Values estimated by a neural network for real and hypothetical materials

With ML-r2SCAN+D3, we obtain for amorphous arsenic-tellurium-selenium (17 at.% As, 23 at.% Te and 60 at.% Se) (remark: a learned potential made the glass) an estimated band gap E$_g$ excluding band-tail states of 1.27 eV. With ML-r2SCAN+rVV10 with HSE06 band edges, we obtain for R-3c Ga2O3(10-11) on Fm-3m SrF2(111) a valence band step from SrF$_2$ to Ga$_2$O$_3$ of 1.67 eV. Calculations on Y$_4$V$_5$Ni$_3$ (space group R$\bar{3}$m, rhombohedral) with ML-r²SCAN yield a modulus of rigidity of 35.2 GPa. With ML-r2SCAN+rVV10, we obtain for a Sn (100) contact to monolayer SnSe an unrelaxed work of separation W$_{sep}$ of 0.55 J m-2. Calculations on Li on the Cd site (Li$_{\mathrm{Cd}}$) in CdZn$_3$Se$_4$ (space group P$\bar{4}$3m, cubic) (in the growth that favours it most) with ML-r2SCAN with HSE06 band edges (remark: further charges may be stable) yield a formation energy with the Fermi level at midgap of 0.02 eV. Calculations on the Cmcm YSi (010)/I$\bar{4}$2d CuAlTe$_2$ (110) interface with ML-r2SCAN+rVV10 with HSE06 band edges (remark: this method failed a lab check) yield an n-type barrier height of 1.28 eV. Calculations on Li on the Mg site (Li$_{\mathrm{Mg}}$) in MgBe$_2$S$_3$ (space group Cc, monoclinic) with ML-HSE06 (remark: further charges may be stable) yield a (-/0) CTL above the VBM of 0.59 eV. With ML-r2SCAN+rVV10 with HSE06 band edges, we obtain for the C2/m CuAl (10$\bar{1}$)/Pm$\bar{3}$m LaAlO$_3$ (110) interface (remark: this method failed a lab check) an n-type barrier height of 0.64 eV. With ML-r²SCAN, we obtain for TiSe on c-BN (001) an interfacial energy σ of 3.08 J m-2. With ML-r2SCAN+U, we obtain for TaSiO4 (space group I41md) a hole effective mass of 2.52 m₀. Calculations on Al$_6$Pd$_{25}$S$_{25}$ (space group Im$\bar{3}$m, cubic) with ML-r²SCAN yield a modulus of rigidity of 33.0 GPa. With ML-r²SCAN, we obtain for ZrTiMnIr (110) (space group F$\bar{4}$3m, cubic) a work function φ of 4.21 eV.